Machine-learning estimates, not calculations

crystal & theory & ideal work of separation [J m⁻²] \\
\hline
trigonal SrZn$_2$As$_2$ (10-11) covered by tetragonal AlInAs$_2$ (001) [zincblende (100)] & ML-predicted r2SCAN+rVV10 & 0.8 \\